Cd5Re3O15Cl (P6_3cm); ML-r2SCAN; electron effective mass: 9.2 electron masses